Estimated by a model fitted to DFT

Formula; Method; Work of separation [J/m²]
P4/mmm TiAl(101) on P63/mmc Ti2AlC(0001); surrogate r²SCAN+rVV10; 4.1